Within ML-r2SCAN+rVV10 with HSE06 band edges, monolayer SnSe2 on Ti2CCl2 (remark: this method failed a lab check) is found to have an electron barrier of 0.20 eV.
Within ML-r2SCAN on a learned potential's paths, vacancy-mediated Cu self-diffusion in AgCu7 [Fm-3m, cubic] (path: the easiest) is found to have a migration barrier of 0.68 eV.
CdCu2GeSe2Te2 [P-1, triclinic] was studied in ML-r2SCAN+rVV10, where its mean lattice thermal conductivity with one isotope of each element at 300 K by the Boltzmann equation in r2SCAN equals 3.23 W/(m K).
CdLi2Se4Si [I-4, tetragonal] was studied in ML-r2SCAN+rVV10, where its shear modulus equals 15.4 GPa.
Al2B4FeLuO12 [Cc, monoclinic] was studied in ML-r2SCAN+U, where its shear modulus equals 102 GPa.
Within ML-r2SCAN meta-GGA, a-SiO2/a-HfO2 (U oxide layer, 10.9×10¹⁴ cations cm⁻²) (remark: a learned potential made the glass; this method failed a lab check; the HfO2 is largely crystalline) is found to have a threshold shift of -0.257 V.
Within ML-r2SCAN+rVV10, P63/mmc Re(10-10) on P63/mmc ZrPt3(0001) (remark: this method failed a lab check) is found to have a work of separation of 4.66 J/m².
amorphous ZrPtP (atomic ratio Zr:Pt:P = 67:21:12) was studied in ML-r2SCAN meta-GGA (remark: a learned potential made the glass), where its formation energy equals -0.78 eV/atom.
NbCr2 on CdS(0001) was studied in ML-r2SCAN with HSE06 band edges (remark: this method failed a lab check), where its electron barrier equals -0.17 eV.
Within ML-r2SCAN with HSE06's shift, amorphous HfSiS (atomic ratio Hf:Si:S = 19:24:57) (remark: a learned potential made the glass; this method failed a lab check) is found to have an estimated Tauc gap of 2.39 eV.
amorphous P32W30N38 at 2.934 g/cm³ was studied in ML-r2SCAN+rVV10 (remark: a learned potential made the glass), where its formation energy equals -0.30 eV/atom.
Within ML-r2SCAN with HSE06's shift, amorphous Hf22.3Y16.8O42.6N18.2 (remark: a learned potential made the glass; this method failed a lab check) is found to have an estimated Tauc gap of 3.63 eV.
N on the O site in barium tungsten oxide (BaWO4) [I41/a, tetragonal] was studied in ML-HSE06 hybrid DFT (remark: further charges may be stable), where its transition level above valence band (0/-1) equals 2.67 eV.
Within ML-r2SCAN+U, Ba and La on each other's sites in BaLaPuO6 [P-31c] (charge: 0) is found to have an energy to exchange two nearby atoms of 1.00 eV.
Ba4Mn4MoO28P7 [P1, triclinic] was studied in ML-r2SCAN+U, where its energy of formation equals -2.70 eV/atom.
Interstitial Ba diffusion in ordered BaHf0.25Ti0.75O3 [I4mm, tetragonal] (ion charge: 2, path: the easiest) was studied in ML-HSE06 on a learned potential's paths, where its migration barrier equals 0.08 eV.
BeDy2Ge2 [P4/mbm, tetragonal] was studied in ML-r2SCAN meta-GGA, where its phonon-limited resistivity at 300 K equals 39.0 μΩ cm.
ordered Rb0.5NaLi0.5Zn3O4 [Cm, monoclinic] was studied in ML-r2SCAN meta-GGA, where its electronic permittivity equals 3.69.
amorphous SiTeSe (atomic ratio Si:Te:Se = 11:35:54) was studied in ML-r2SCAN+rVV10 (remark: a learned potential made the glass), where its Young's modulus equals 14.9 GPa.
a Mo3Te4(01-12) [R-3]/Mo(100) [Im-3m] stack, fit 3 was studied in ML-r2SCAN+rVV10 (remark: this method failed a lab check), where its work of separation equals 2.39 J/m².
Ga migration by the vacancy mechanism in Ga7AlN8 [Cm] (charge: 3, path: the easiest) was studied in ML-HSE06 on a learned potential's paths, where its migration barrier equals 1.95 eV.
The (010) surface of WMoPt2 [Pmm2] was studied in an ML model of the study of adsorption in HSE06 (starting from r2SCAN's structures), where its adsorption energy of H by HSE06 equals -0.80 eV.
Within ML-r2SCAN+rVV10, amorphous Ta19Te81 (remark: a learned potential made the glass) is found to have a density of 6.35 g/cm³.
Within ML-r2SCAN+rVV10, a LaGa2(0001) [P6/mmm]/InAs(110) [F-43m] stack (remark: this method failed a lab check) is found to have a work of separation of 2.02 J/m².